Estimates, from a fitted model

For each compound: ML-estimated band gap [electron volts]; ML-estimated melting temperature [K]; ML-estimated atomic volume Ω [Å³]
Zn₂Mo₂.₉₇W₀.₀₃O₈ 1.74, 1600, 10.95
PrAgS₂ 2.07, 1500, 22.4
MgSn2S4 1.51, 1100, 23.0
Li₂Mo₂Se₂O₁₁ 3.54, 860, 12.93
Rb₂Ge₂Se₅ 2.11, 810, 31.6
ZrS₁.₁₃Se₀.₈₇ 1.46, 1600, 23.7
Ba₀.₆Hg₁.₄Tb₂Co₄O₁₁ 1.16, 1600, 11.19
ZnSe₀.₈₁Te₀.₁₉ 2.33, 1700, 23.6
Na0.8Cu0.2In5S8 [Fd-3m] 1.90, 1300, 22.7
InP₀.₉₇Bi₀.₀₃ 1.20, 1200, 25.6
Ba₅Ga₄Te₄S₇ 2.18, 1300, 29.6
HfSeO 2.48, 2100, 16.52
NbSn₀.₉₆In₀.₀₄Ir 0.84, 2000, 19.67
ZrH₂C₂S₃.₆O₂.₄ 3.06, 660, 16.97
OsI4 0.88, 620, 35.8
MgErCuS₃ [Pnma, No. 62] 2.56, 1400, 19.32